Rough figures, taken from calculations and perturbed at random

[approximate DFT-HSE06] InGaZnO4 in P2/m, Sn on In's site next to a vacancy of Zn, an ordered alloy (remark: the host may rearrange around Sn_In–v_Zn(+1); Sn_In–v_Zn can rearrange into a lower defect; the host may rearrange around v_Zn(0)): pairing energy ((Sn_In-V_Zn)^{1+} from Sn_In^{1+} + V_Zn^{0}, energy cost of separating the pair) = 0.13 eV
[approximate DFT-HSE06] sapphire (Al2O3), complex of a Ti dopant on an Al site and a La dopant on an Al site: (1+/0) charge transition level above the VBM = 4.41 eV
[approximate DFT-HSE06] wurtzite GaN in P63mc, O on N's site next to a vacancy of Ga: pairing energy (neutral defects, energy cost of separating the pair) = 3.68 eV
[approximate DFT-HSE06] monoclinic HfO2 in P21/c, S on O's site next to Sn on Hf's site (remark: a level of S_O–Sn_Hf may be missing): (0/2−) charge transition level below the CBM = 0.87 eV